Q: What does ML-r2SCAN+rVV10 give for Cu3NbTe2O2 (Cmm2) (for T = 300 K)?
A: The c-axis lattice thermal conductivity is 3.14 W/(m·K).

Task: estimate the ML-r2SCAN+rVV10 result for Ba5P2S2 (Ima2) (for T = 300 K).
Answer: c-axis lattice thermal conductivity 0.99 W/(m·K)